Surrogate-model predictions

1. CuAu-I ordered InGaAs2 (P-4m2), Ba on Ga's site next to Y on Ga's site, an ordered alloy: ML-estimated HSE binding energy of the complex (positive = bound) for p-type limit, E_F = E_v 0.04 eV
2. AlAs, phosphorus-molybdenum pair (P_As–Mo_Al): ML-HSE binding energy of the complex (positive = bound) for (Mo_Al-P_As)⁰ formed from Mo_Al⁰ + P_As⁰ 0.3 eV
3. 4H-SiC, strontium-sulfur pair (Sr_C–S_C): ML-estimated HSE binding energy of the complex (positive = bound) for (S_C-Sr_C)⁴⁺ formed from S_C²⁺ + Sr_C²⁺ -0.92 eV
4. HfSiO₄ (I4₁/amd), silicon-rhenium pair (Si_O–Re_Hf): estimated HSE binding energy of the complex (positive = bound) for n-type limit, E_F = E_c 0.08 eV
5. α-quartz SiO₂ (P3₂21), sodium-carbon pair (Na_Si–C_Si): estimated HSE binding energy of the complex (positive = bound) for (C_Si-Na_Si)²⁺ formed from C_Si⁺ + Na_Si⁺ 1.44 eV
6. wurtzite GaN (P63mc), Y on Ga's site next to interstitial Ni: ML-estimated HSE (remark: shallow levels aren't counted) (+/0) CTL above the VBM 1.87 eV
7. cubic Y₂O₃, beryllium-hafnium pair (Beᵢ–Hf_Y): estimated HSE binding energy of the complex (positive = bound) for (Hf_Y-Beᵢ)⁰ formed from Hf_Y⁰ + Beᵢ⁰ 0.35 eV
8. β-Ga₂O₃, chlorine-lithium pair (Clᵢ–Li_Ga): ML-predicted HSE binding energy of the complex (positive = bound) for neutral defects 3.25 eV
9. θ-Al₂O₃ (C2/m), carbon-beryllium pair (Cᵢ–Be_Al): estimated HSE binding energy of the complex (positive = bound) for neutral defects 3.59 eV
10. CaF2 (Fm-3m), interstitial Co next to interstitial Co: ML-estimated HSE binding energy of the complex (positive = bound) for (Coᵢ-Coᵢ)⁺ formed from Coᵢ⁰ + Coᵢ⁺ 0.51 eV
11. c-BN, yttrium-aluminum pair (Y_B–Al_B): surrogate HSE binding energy of the complex (positive = bound) for neutral defects -0.19 eV
12. zinc-blende InP (F-43m), Ta on In's site next to Ta on In's site: ML-HSE binding energy of the complex (positive = bound) for (Ta_In-Ta_In)⁺ formed from Ta_In⁰ + Ta_In⁺ 0.37 eV
13. monoclinic HfO₂ (P2₁/c), hydrogen-chromium pair (Hᵢ–Crᵢ): estimated HSE binding energy of the complex (positive = bound) for E_F = E_v + E_g/2 -0.1 eV
14. rhombohedral YOF, migration of the nitrogen interstitial, q = -1: ML-estimated HSE migration barrier 1.63 eV
15. bromellite (BeO), sodium-vacancy pair (Naᵢ–Vac_Be): ML-estimated HSE binding energy of the complex (positive = bound) for (Vac_Be-Naᵢ)⁻ formed from Vac_Be²⁻ + Naᵢ⁺ 3.01 eV
16. InGaZnO4 (P2/m), As on Ga's site next to Sr on Ga's site, an ordered alloy: surrogate HSE binding energy of the complex (positive = bound) for (As_Ga-Sr_Ga)²⁺ formed from As_Ga²⁺ + Sr_Ga⁰ 0.39 eV
17. AlN, migration of the hafnium interstitial, q = +4: ML-estimated HSE migration barrier 1.94 eV
18. cubic BAs (F-43m), tin-silicon pair (Sn_B–Si_B): ML-predicted HSE (remark: shallow levels aren't counted) (+/0) CTL above the VBM 1.81 eV
19. MgO, strontium-tin pair (Sr_Mg–Sn_Mg): estimated HSE binding energy of the complex (positive = bound) for (Sn_Mg-Sr_Mg)⁰ formed from Sn_Mg⁰ + Sr_Mg⁰ 0.14 eV
20. molybdenite (MoS₂) (P6₃/mmc), titanium-lanthanum pair (Ti_Mo–La_Mo): estimated HSE (remark: shallow levels aren't counted) (2−/3−) CTL above the VBM 1.34 eV
21. CdTe, manganese-iodine pair (Mn_Cd–I_Te): ML-estimated HSE binding energy of the complex (positive = bound) for n-type limit, E_F = E_c 0.64 eV
22. monoclinic ZrO₂, migration of the bismuth interstitial, q = +5: ML-predicted r²SCAN migration barrier 2.29 eV
23. cubic diamond (C), nickel-phosphorus pair (Niᵢ–P_C): ML-predicted HSE binding energy of the complex (positive = bound) for E_F = E_v + E_g/2 0.06 eV
24. 2H-WS₂ (P6₃/mmc), titanium-titanium pair (Ti_W–Ti_W): ML-estimated HSE (remark: shallow levels aren't counted) (2−/3−) CTL above the VBM 1.37 eV
25. ZnSe (F-43m), Ta migration by the interstitial mechanism, zinc-blende, charge +5: ML-predicted r²SCAN migration barrier 2.08 eV
26. rock salt TiC, Vac_Ti-mediated Au_Ti diffusion: surrogate r²SCAN migration barrier 4.56 eV
27. Ge, fluorine-tin pair (Fᵢ–Sn_Ge): surrogate HSE binding energy of the complex (positive = bound) for n-type limit, E_F = E_c -0.01 eV
28. bixbyite Sc₂O₃, migration of the iron interstitial, q = +2: ML-estimated r²SCAN migration barrier 1.35 eV
29. ordered Hf₀.₅Zr₀.₅O₂ (Pc), silicon-cadmium pair (Si_Zr–Cd_Zr), long-range-ordered alloy: ML-HSE (remark: shallow levels aren't counted) (−/2−) CTL above the VBM 1.38 eV
30. alpha-SnO (P4/nmm), scandium-magnesium pair (Sc_Sn–Mg_Sn): surrogate HSE binding energy of the complex (positive = bound) for (Mg_Sn-Sc_Sn)⁺ formed from Mg_Sn⁰ + Sc_Sn⁺ 0.12 eV
31. GaAs, gallium-calcium pair (Ga_As–Ca_Ga): ML-HSE (remark: shallow levels aren't counted) (+/0) CTL above the VBM 0.12 eV
32. wurtzite ZnO (P63mc), Li on Zn's site next to interstitial C: ML-predicted HSE (remark: shallow levels aren't counted) (0/−) CTL above the VBM 2.49 eV